CaTiO$_3$(100) [Pnma]/AlInAs$_2$(100) [P$\bar{4}$m2] [zincblende (110)] stack
functional: ML-r2SCAN+rVV10
shortest film–substrate distance: 1.79 Å

C$_{20}$H$_{20}$Cl$_2$N$_8$ (space group P$\bar{1}$)
functional: ML-r2SCAN+rVV10 shifted to the HSE06 gap
Abbe number: 18.7

Ca$_7$FePt$_{24}$O$_{48}$ (space group Cmmm)
functional: ML-r²SCAN
min(E$_{non}$-FM) − E$_{FM}$: 0 meV per magnetic atom

Au4Pd3Al (space group P4/mmm)
functional: ML-r²SCAN
lowest plasmon frequency: 18.7 eV

ONF (space group R-3m), at 300 K
functional: ML-r²SCAN
wavenumber below which vibrational modes carry 50% of the heat current: 58.8 1/cm

Sr$_3$ZnGe$_3$ (space group C2/m)
functional: ML-r²SCAN
absorption cross section per unit volume of a small sphere in water from 700 to 1350 nm: 3.72 μm²/μm³

GaNbO4 (space group P2/c)
functional: ML-r²SCAN
electron-polaron mass m$_{pol}$: 2.18 m₀

YHfNi$_2$P$_2$ (space group P6$_3$/mmc)
functional: ML-r²SCAN
elastic stiffness constant C$_{13}$: 89 GPa